Estimates for ideal, clean interfaces

Calculations on RbErO2(0001) (R-3m) on a Ba3P4(010) (Fdd2) substrate with estimated r2SCAN+rVV10 yield a work of separation of 0.3 J/m². With estimated r2SCAN+rVV10, we obtain for NaLuS2(10-14) (R-3m) on a BaMoO4(112) (I4_1/a) substrate a work of separation of 0.8 J/m². With estimated r2SCAN+rVV10, we obtain for I4/mcm Ni2B(110) on Cmcm AgCuS(100) (remark: this method failed a lab check: work of separation) a work of separation of 2.5 J/m². With estimated r2SCAN+rVV10, we obtain for BaAg2(011) (Imma) on a SrSi6N8(110) (Imm2) substrate (remark: this method failed a lab check: work of separation) a work of separation of 1.8 J/m². With estimated r2SCAN+rVV10, we obtain for HfO2(001) (Pbca) on a Li3Sb(110) (Fm-3m) substrate a work of separation of 1.4 J/m². Calculations on Ta2C(01-11) (P-3m1) on a CaP(10-10) (P-62m) substrate with estimated r2SCAN+rVV10 (remark: this method failed a lab check: work of separation) yield a work of separation of 2.2 J/m². Calculations on Pnma NiSi(111) on Pm-3m HoHg(110) with estimated r2SCAN+rVV10 yield a work of separation of 3.1 J/m². With estimated r2SCAN+rVV10, we obtain for NbIr3(100) (Pm-3m) on a CdCl2(0001) (R-3m) substrate (remark: this method failed a lab check: work of separation) a work of separation of 0.7 J/m². With estimated r2SCAN+rVV10, we obtain for K2Pt(110) (Fm-3m) on a SrO(100) (Fm-3m) substrate a work of separation of 0.5 J/m². With estimated r2SCAN+rVV10, we obtain for CrB(010) (Cmcm) on a Si(100) (Fd-3m) substrate (remark: this method failed a lab check: work of separation) a work of separation of 3.7 J/m². With estimated r2SCAN+rVV10, we obtain for I4/mcm KInTe2(211) on P42/mnm MgF2(110) a work of separation of 0.5 J/m². With estimated r2SCAN+rVV10, we obtain for W2C(010) (Pbcn) on a PbS(110) (Fm-3m) substrate (remark: this method failed a lab check: work of separation) a work of separation of 2 J/m². With estimated r2SCAN+rVV10, we obtain for Cu2ZnGeTe4(001) (I-4) on a ScNiSb(100) (F-43m) substrate a work of separation of 1.9 J/m². Calculations on RuO2(101) (P4_2/mnm) on a LaZn(110) (Pm-3m) substrate with estimated r2SCAN+rVV10 yield a work of separation of 3.2 J/m². Calculations on Fm-3m La(100) on Fm-3m HfO2(111) with estimated r2SCAN+rVV10 (remark: this method failed a lab check: work of separation) yield a work of separation of 1.4 J/m². Calculations on Sc3InN(110) (Pm-3m) on a LaCuO3(11-20) (R-3c) substrate with estimated r2SCAN+rVV10 yield a work of separation of 5.4 J/m². With estimated r2SCAN+rVV10, we obtain for In(101) on an YSi(010) (CrB type) substrate (remark: this method has passed no lab check, and failed one on pairs that react) a work of separation of 1.6 J/m². Calculations on MoO2(101) (P4_2/mnm) on a MoN(11-20) (P6_3mc) substrate with estimated r2SCAN+rVV10 yield a work of separation of 3.7 J/m². With estimated r2SCAN+rVV10, we obtain for Sc2Si2O7(010) (C2/m) on a RuGa2(001) (Fddd) substrate a work of separation of 1.1 J/m². With estimated r2SCAN+rVV10, we obtain for SrHg(100) (Pm-3m) on an Au(110) (Fm-3m) substrate a work of separation of 2.6 J/m². With estimated r2SCAN+rVV10, we obtain for AlAs(111)B (F-43m) on a Sr2NI(0001) (R-3m) substrate a work of separation of 0.3 J/m². With estimated r2SCAN+rVV10, we obtain for ZnGa2O4(110) (Fd-3m) on a BaZnF4(010) (Cmc2_1) substrate a work of separation of 0.8 J/m². Calculations on I4/mcm Nb5Si3(100) on Pna21 MgSiN2(010) with estimated r2SCAN+rVV10 (remark: this method failed a lab check: work of separation) yield a work of separation of 2.5 J/m². Calculations on NbIr3(110) (Pm-3m) on an Y3Ge5(011) (Fdd2) substrate with estimated r2SCAN+rVV10 yield a work of separation of 4 J/m². With estimated r2SCAN+rVV10, we obtain for CuZn(110) on a Mg-terminated MgB2(0001) (aluminium diboride type) substrate (remark: this method has passed no lab check, and failed one on pairs that react) a work of separation of 2.4 J/m². Calculations on LaMg3(100) (Fm-3m) on a LaCd(100) (Pm-3m) substrate with estimated r2SCAN+rVV10 yield a work of separation of 1.6 J/m². Calculations on Ca3BiN(110) (Pm-3m) on a LaYO3(100) (Pnma) substrate with estimated r2SCAN+rVV10 yield a work of separation of 0.8 J/m². Calculations on NiS(10-11) (R3m) on a P(010) (Cmce) substrate with estimated r2SCAN+rVV10 (remark: this method failed a lab check: work of separation) yield a work of separation of 0.5 J/m². With estimated r2SCAN+rVV10, we obtain for Sb2Te(0001) (P-3m1) on a Pd3Sn(111) (Pm-3m) substrate a work of separation of 1.3 J/m². Calculations on P63/mmc AlTi4N3(0001) on Pm-3m YbIn(110) with estimated r2SCAN+rVV10 yield a work of separation of 3.1 J/m². Calculations on K3AuO(110) (Pm-3m) on a LaScO3(001) (Pnma) substrate with estimated r2SCAN+rVV10 yield a work of separation of 0.7 J/m². Calculations on I41md NbP(001) on I4/mmm Sr4As2O(001) with estimated r2SCAN+rVV10 (remark: this method failed a lab check: work of separation) yield a work of separation of 1.4 J/m².